Estimates for ideal, clean interfaces

## tetragonal CoPt(001)/tetragonal Zr3Te(110) interface
ML-r²SCAN+rVV10 results
work of separation: 5.02 J/m²

## tetragonal Nb5Ge3(211)/tetragonal terbium oxytelluride (101) interface
ML-r²SCAN+rVV10 results
remark: this method failed a lab check: work of separation
work of separation: 1.65 J/m²

## cubic lanthanum monotelluride (100)/orthorhombic YGe(111) interface
ML-r²SCAN+rVV10 results
work of separation: 1.31 J/m²

## O-terminated delafossite-structured PdCoO2(0001)–ruthenium aluminide (110) interface
ML-r²SCAN+rVV10 results
remark: this method has passed no lab check, and failed one on pairs that react
work of separation: 3.73 J/m²

## Pnnm CuSe2(010) on I41/amd Mo2N(001)
ML-r²SCAN+rVV10 results
work of separation: 2.23 J/m²

## cubic scandium monosulfide (100)/orthorhombic LaAsTe(001) interface
ML-r²SCAN+rVV10 results
remark: this method failed a lab check: work of separation
work of separation: 0.83 J/m²

## hexagonal Zr5Ge3(10-10)/hexagonal Zr5Si3(10-10) interface
ML-r²SCAN+rVV10 results
work of separation: 4.69 J/m²

## hexagonal scandium diboride (11-20)/tetragonal titanium diantimonide (101) interface
ML-r²SCAN+rVV10 results
work of separation: 2.25 J/m²